Values estimated by a neural network for real and hypothetical materials (not simulated directly):

We ran ML-r²SCAN+rVV10 with HSE06 band edges on Fm-3m MgSe(100) on I4/mmm Sr2ZnN2(001) and found that its valence offset (film less substrate) is -0.53 eV.
We ran ML-r²SCAN+rVV10 with HSE06 band edges on I4/mmm Ca4As2O(001) on P41212 SiO2(001) and found that its valence offset (film less substrate) is 4.68 eV.